Estimates, from a fitted model

ML-estimated thermal conductivity of CdSbPt (No. 216) at 300 K: 28 W/(m K)
Note that the room-temperature ML-estimated energy gap of potassium trithiostannate is 2.69 eV.